Surrogate-model predictions

ML-HSE06 gives substitutional Sr on the Si sublattice beside Ga on the Si site in hafnon (HfSiO4) (remark: shallow levels aren't counted) a location of ε(-1/-2) above the valence band edge of 2.39 eV.

estimated HSE06 gives a single Ni atom replacing Hf next to substitutional W on the Hf site in monoclinic HfO2 (remark: shallow levels aren't counted) a transition level above valence band (-3/-4) of 5.38 eV.

ML-estimated HSE06 predicts that a C_O substitution paired with a vacant Zr site in monoclinic ZrO2 [P21/c] has a binding energy with the Fermi level at mid-gap of 5.88 eV.

ML-predicted HSE06 predicts that the C_N-Mo_Ga pair in wurtzite GaN [P63mc] has a neutral-state association energy of 2.73 eV.

ML-estimated HSE06 gives the Mn_i defect adjacent to one Ni atom in an interstitial position in diamond cubic Si [Fd-3m] a binding energy of the neutral pair of 0.34 eV.

estimated HSE06 predicts that calcium in place of one aluminum atom paired with a W_Al substitution in wurtzite AlN has a binding energy of the complex formed via Ca_Al(-1) + W_Al(+1) → Ca_Al–W_Al(0) of 0.68 eV.

ML-HSE06 predicts that the nearest-neighbour configuration of one Ge atom in place of a host Si atom and a vacancy on the Si sublattice in 3C-SiC has a reaction energy gain for Ge_Si(0) + v_Si(+1) → Ge_Si–v_Si(+1) of -0.03 eV.

estimated HSE06 gives the Al_Ga-Li_Ga complex in cubic GaAs a binding energy of the -2 complex of -0.02 eV.

estimated HSE06 predicts that substitutional beryllium on the tungsten sublattice paired with a lutetium atom occupying a tungsten site in bulk 2H-WSe2 (remark: shallow levels aren't counted) has a transition level for -1/-2 relative to the VBM of 0.76 eV.

ML-HSE06 predicts that the +1 state of interstitial Cr in zinc-blende BAs has a hopping barrier for long-range diffusion of 1.92 eV.

ML-r2SCAN gives the As_Se-V_Se pair in charge state +1 in ZnSe [F-43m] (zinc-blende) a rate-limiting migration barrier of 1.62 eV.

ML-estimated HSE06 gives the Nb_W substitutional defect with As substituting for S as its nearest neighbour in bulk 2H-WS2 a defect-pair binding energy for As_S(-1) + Nb_W(-1) → As_S–Nb_W(-2) of -0.79 eV.

ML-predicted HSE06 predicts that the In_Ge-Si_Ge pair in diamond-cubic Ge [Fd-3m] has a binding energy of the -1 complex of 0 eV.

surrogate r2SCAN gives Ta migration by the interstitial mechanism in BeO [P63mc] (wurtzite, charge +1) a hopping barrier for long-range diffusion of 1.71 eV.

ML-estimated HSE06 gives Cl on O's site next to Se on O's site in alpha-Al2O3 a binding energy in the neutral charge state of 0.49 eV.

ML-HSE06 gives titanium replacing a gallium atom next to an extra, interstitial cobalt atom in β-Ga2O3 a binding energy (positive if they attract) (between neutral defects) of 0 eV.

estimated HSE06 gives interstitial C next to interstitial K in Hf0.5Zr0.5O2 in hafnia's polar orthorhombic form, with Hf and Zr in alternate (001) planes a complex binding energy for total charge +5 of -0.33 eV.

ML-estimated HSE06 predicts that the 1NN complex of the Cl_i defect with P on the Si sublattice in orthorhombic Si2N2O (remark: shallow levels aren't counted) has a charge transition level (-2/-4) below the conduction band minimum of 0.1 eV.

estimated r2SCAN gives W interstitial with charge +1 in orthorhombic YF3 an energy barrier for diffusion (excluding formation) of 1.48 eV.

estimated HSE06 predicts that Ca at a Mg site paired with an extra, interstitial H atom in rock-salt MgO (remark: shallow levels aren't counted) has a E(+1/-1) − E_VBM of 4.76 eV.

ML-HSE06 hybrid DFT gives Ca on Cu's site next to interstitial vanadium (V, which isn't a vacancy) in Cu2O [Pn-3m] a pair binding energy for neutral defects (positive means attraction) of 1.31 eV.

ML-predicted HSE06 gives substitutional magnesium on the carbon sublattice beside fluorine replacing a carbon atom in diamond (C) a complex binding energy, F_C(+1) + Mg_C(+1) → F_C–Mg_C(+2) of 5.13 eV.

ML-estimated HSE06 predicts that an extra N atom between lattice sites next to the V_Si defect in α-quartz SiO2 has a binding energy for v_Si(0) + N_i(+1) → v_Si–N_i(+1) of 4.17 eV.

ML-HSE06 predicts that Be occupying one In site next to substitutional Re on the In site in zinc-blende InP (remark: shallow levels aren't counted) has a E_C − ε(+1/0) of 0.48 eV.